Predictions of a model fitted to DFT (not calculations).

ML-r2SCAN+rVV10 with HSE06 band edges run on tetragonal Tb2O2Te(103)/cubic CdS(110) (remark: 4f levels left out) finished: barrier height for holes going from the film to the substrate = 1.3 eV
ML-r2SCAN+rVV10 with HSE06 band edges run on cubic Ca3SnO(110)/cubic CaF2(110) finished: barrier height for holes going from the film to the substrate = 7.0 eV